Rough figures, taken from calculations and perturbed at random

wurtzite GaN, nearest-neighbor pair of substitutional carbon on the nitrogen sublattice and an arsenic atom occupying a nitrogen site / approximate HSE06 / binding energy (positive if they attract) (As_N(+1) + C_N(+1) + h⁺ → As_N–C_N(+3)): 1.94 eV
BN in F-43m, Be substituting for B next to Mg replacing a B atom / approximate HSE06 / binding energy with the Fermi level at the conduction band's bottom: -0.84 eV
Si2N2O in Cmc21, C_N-P_Si pair / approximate HSE06 / reaction energy gain for C_N(0) + P_Si(+1) → C_N–P_Si(+1): 0.15 eV
wurtzite AlN, Ca on Al's site next to Y on Al's site / approximate HSE06 / binding energy (positive if they attract) (Ca_Al(+1) + Y_Al(0) → Ca_Al–Y_Al(+1)): 0.06 eV